Surrogate-model predictions for materials that may not exist (not first-principles results)

At the ML-r²SCAN level, PrZr3F15 in R3m shows an effective mass of holes of 22 m_e.

According to ML-r2SCAN+rVV10, C7H6N4Zn in C2/c has an effective mass of holes of 7 m_e.

According to ML-r2SCAN+rVV10, KTl3Se2 in C2/m has an effective mass of holes of 0.8 m_e.

At the ML-r2SCAN+rVV10 level, CsKAl2F8 in P2_1/m shows an effective mass of holes of 15 m_e.

According to ML-r²SCAN, BaMg2V2O8 in R-3 has an effective mass of holes of 4 m_e.

At the ML-r²SCAN level, Na2PdF4 in P2_1/c shows an effective mass of holes of 6 m_e.

At the ML-r2SCAN+rVV10 level, C2H3ClCuN in R-3 shows an effective mass of holes of 11 m_e.

At the ML-r2SCAN+rVV10 level, V2CaSnCl6 in R3 shows an effective mass of holes of 23 m_e.

At the ML-r2SCAN+rVV10 level, Rb2PtBr3Cl in P21 shows an effective mass of holes of 9 m_e.

According to ML-r²SCAN, BaZrMoO6 in P-31c has an effective mass of holes of 2.0 m_e.

At the ML-r2SCAN+U level, SiWO4 in Cmmm shows an effective mass of holes of 1.6 m_e.

According to ML-r2SCAN+rVV10, C6H5N3O3 in P2_1/c has an effective mass of holes of 7 m_e.

According to ML-r2SCAN+U, CsFe2HSe2S2O12 in P-42m has an effective mass of holes of 20 m_e.

According to ML-r²SCAN, Y3LaO6 in Ia-3 has an effective mass of holes of 3 m_e.

At the ML-r2SCAN+rVV10 level, K2S3 in I4_1md shows an effective mass of holes of 2.6 m_e.

At the ML-r2SCAN+rVV10 level, Ba7Bi4O in C2/m shows an effective mass of holes of 2.0 m_e.

At the ML-r2SCAN+U level, LaTi(SO4)2 in P-3 shows an effective mass of holes of 26 m_e.

According to ML-r2SCAN+rVV10, MgAl2TeSe3 in R3m has an effective mass of holes of 1.1 m_e.

At the ML-r2SCAN+U level, LiLu2FeO6 in R-3 shows an effective mass of holes of 2.6 m_e.

According to ML-r2SCAN+rVV10, Tl2NpBr2Cl4 in C2/m has an effective mass of holes of 6 m_e.

At the ML-r2SCAN+U level, SmMnB5O10 in P2_1/c shows an effective mass of holes of 27 m_e.

According to ML-r2SCAN+U, CsGaUBr6 in P-31c has an effective mass of holes of 7 m_e.

At the ML-r²SCAN level, Sr2Ge3O8 in C2/m shows an effective mass of holes of 4 m_e.

According to ML-r²SCAN, Sr2Pb7O16 in R-3 has an effective mass of holes of 6 m_e.